Estimated by a model fitted to DFT

Crystal, Method, Work of separation [J/m²]
SrPd5 (10-10)/IrGe (101) junction, ML-predicted r2SCAN+rVV10, 3.12